Approximate values from a learned model for possibly hypothetical materials (not calculations)

Compound	Symmetry	Method	Effective mass (holes) [m_0]
tetragonal Ca$_{4}$AsSe$_{2}$Cl	I4/mmm	ML-r²SCAN+rVV10	0.6
cubic TcNa$_{2}$Br$_{6}$	Fd$\bar{3}$m	ML-r²SCAN+rVV10	2.5